LuO₄N [Pcca], at a temperature of 300 K by ML-r2SCAN+rVV10 → isotopically pure lattice thermal conductivity 2.71 W/(m K)
SnCaF₆ [P3̄1c], at a temperature of 300 K by ML-r2SCAN → isotopically pure lattice thermal conductivity 1.56 W/(m K)
BaZnNiAs₂O₈ [P1̄], at a temperature of 300 K by ML-r2SCAN+U → isotopically pure lattice thermal conductivity 2.42 W/(m K)
PuK₂Se₃ [C2/m] by ML-r2SCAN → mean lattice thermal conductivity with one isotope of each element at 300 K by the Boltzmann equation in r2SCAN 1.59 W/(m K)
In4SnSb2Se [I-42m] by ML-r2SCAN → mean lattice thermal conductivity with one isotope of each element at 300 K by the Boltzmann equation in r2SCAN 5.6 W/(m K)
SnCdAg₂S₄ [Pna2₁] by ML-r2SCAN → mean lattice thermal conductivity with one isotope of each element at 300 K by the Boltzmann equation in r2SCAN 0.56 W/(m K)
CuIn3As2Se2 [P-4m2], at 300 K by ML-r2SCAN → isotopically pure lattice thermal conductivity 7.6 W/(m K)
Cs2SiAs2 [Ibam] by ML-r2SCAN → mean lattice thermal conductivity with one isotope of each element at 300 K by the Boltzmann equation in r2SCAN 1.13 W/(m K)
GaInZnSe₄ [I4̄] by ML-r2SCAN+rVV10 → mean lattice thermal conductivity with one isotope of each element at 300 K by the Boltzmann equation in r2SCAN 6.5 W/(m K)
Mg2CrV3S8 [R-3m], temperature: 300 by ML-r2SCAN → mean lattice thermal conductivity with one isotope of each element at 300 K by the Boltzmann equation in r2SCAN 11.6 W/(m K)
GaBa₃Sb₂₅ [P6₃mc], temperature: 300 by ML-r2SCAN → mean lattice thermal conductivity with one isotope of each element at 300 K by the Boltzmann equation in r2SCAN 0.46 W/(m K)
SmLiSe₂ [I4₁/amd], temperature: 300 by ML-r2SCAN+rVV10 → mean lattice thermal conductivity with one isotope of each element at 300 K by the Boltzmann equation in r2SCAN 1.98 W/(m K)
Cd₂Mg₂Te₃S [P1̄], temperature: 300 by ML-r2SCAN+rVV10 → mean lattice thermal conductivity with one isotope of each element at 300 K by the Boltzmann equation in r2SCAN 3.04 W/(m K)
InLuBa₂Te₅ [C2] by ML-r2SCAN → mean lattice thermal conductivity with one isotope of each element at 300 K by the Boltzmann equation in r2SCAN 0.70 W/(m K)
AlCsP₂Se₆S [C2], temperature: 300 by ML-r2SCAN+rVV10 → mean lattice thermal conductivity with one isotope of each element at 300 K by the Boltzmann equation in r2SCAN 0.53 W/(m K)
CoAl₂YLaNO₆ [P1̄], temperature: 300 by ML-r2SCAN → mean lattice thermal conductivity with one isotope of each element at 300 K by the Boltzmann equation in r2SCAN 3.8 W/(m K)
CaInO₄B [Pnma] by ML-r2SCAN → mean lattice thermal conductivity with one isotope of each element at 300 K by the Boltzmann equation in r2SCAN 5.3 W/(m K)
RbNa3Ga4Se6 [C2/m], at 300 K by ML-r2SCAN+rVV10 → isotopically pure lattice thermal conductivity 1.18 W/(m K)
ordered Cd₀.₅Zn₀.₅S₂ [Pbcn] by ML-r2SCAN+rVV10 → mean lattice thermal conductivity with one isotope of each element at 300 K by the Boltzmann equation in r2SCAN 2.10 W/(m K)
HfMgZn₃Si₃Ni₄O₁₆ [P2₁/c], at a temperature of 300 K by ML-r2SCAN+U → isotopically pure lattice thermal conductivity 6.1 W/(m K)
MoSr₃NaAs₄N₁₁ [P1], at a temperature of 300 K by ML-r2SCAN → isotopically pure lattice thermal conductivity 2.25 W/(m K)
BaSe [Fm3̄m], temperature: 300 by ML-r2SCAN+rVV10 → mean lattice thermal conductivity with one isotope of each element at 300 K by the Boltzmann equation in r2SCAN 10.4 W/(m K)
Mn₂Rb₇I₁₁ [Cc], at a temperature of 300 K by ML-r2SCAN+rVV10 → isotopically pure lattice thermal conductivity 0.245 W/(m K)
Sr6Ga2O8(O2) [I4/m], temperature: 300 by ML-r2SCAN → mean lattice thermal conductivity with one isotope of each element at 300 K by the Boltzmann equation in r2SCAN 1.97 W/(m K)
Ca2ZnCd2CoAs4 [C2/c], temperature: 300 by ML-r2SCAN → mean lattice thermal conductivity with one isotope of each element at 300 K by the Boltzmann equation in r2SCAN 1.48 W/(m K)
Tb3ZnIn2GeS3N5 [Cm] by ML-r2SCAN+rVV10 → mean lattice thermal conductivity with one isotope of each element at 300 K by the Boltzmann equation in r2SCAN 5.3 W/(m K)
LaS2 [Pnma], at 300 K by ML-r2SCAN+rVV10 → isotopically pure lattice thermal conductivity 3.07 W/(m K)
SnLi₄Se₄ [Pnma] by ML-r2SCAN+rVV10 → mean lattice thermal conductivity with one isotope of each element at 300 K by the Boltzmann equation in r2SCAN 1.53 W/(m K)
SrAs₂O₆ [P3̄1m], at a temperature of 300 K by ML-r2SCAN → isotopically pure lattice thermal conductivity 13.5 W/(m K)
AgScPo₂ [P3m1], at a temperature of 300 K by ML-r2SCAN+rVV10 → isotopically pure lattice thermal conductivity 0.71 W/(m K)
ErLa₃S₆ [C2/m], temperature: 300 by ML-r2SCAN → mean lattice thermal conductivity with one isotope of each element at 300 K by the Boltzmann equation in r2SCAN 3.2 W/(m K)
Bi₂TmO₄Cl [Pbam], at a temperature of 300 K by ML-r2SCAN → isotopically pure lattice thermal conductivity 4.5 W/(m K)